At the ML-HSE06 hybrid DFT level, ordered MgTe0.25Se0.5S0.25 (R3m) shows an estimated energy gap of 1.93 eV. At the ML-r2SCAN meta-GGA level, a neutral Sr vacancy in SrTiO3 (C2221) (Sr-rich) shows an energy of formation of 9.28 eV. At the ML-HSE06 hybrid DFT level, Tc3RuN (Pm-3m) shows an estimated energy gap of 0.00 eV. At the ML-r2SCAN meta-GGA level, Y2MgPt4Sb3 (P-4m2) shows a B0 of 118 GPa.